At the ML-DFT (r2SCAN) level, Ba2La4P (C2/m) shows a highest plasma frequency of 1.9 eV. At the ML-DFT (r2SCAN) level, Ag4RhTa5 (P4/mmm) shows a permittivity at 633 nm (ε1) of -8. At the ML-DFT (r2SCAN) level, Sr2Au8Bi (C2/m) shows a reflectance (550 nm) of 62 %. At the ML-DFT (r2SCAN) level, Pb2Ti3HfC2 (P3m1) shows an absorption of a small sphere in water (700 to 1350 nm) of 6.0 μm²/μm³. At the ML-r²SCAN shifted to the HSE06 gap level, RhInZnO4 (Imma) shows a predicted onset above band gap of 0.76 eV. At the ML-r²SCAN shifted to the HSE06 gap level, LiInCr2O8 (R-3) shows a refractive index at 589 nm (across c) of 2.2. According to ML-DFT (r2SCAN), Cr2CoSeS3 (Imm2) has a highest phonon frequency of 378 cm-1. At the ML-hybrid DFT (HSE06) level, Sc4Ra3O9 (R-3m) shows a birefringence of 0.04.